Surrogate-model predictions:

When a-SiO2-ZnO-ZrO2 (molar ratio 56:24:20) is calculated with ML-r2SCAN with HSE06's shift (remark: a learned potential made the glass; this method failed a lab check), the estimated E_g (Tauc) is 5.61 eV.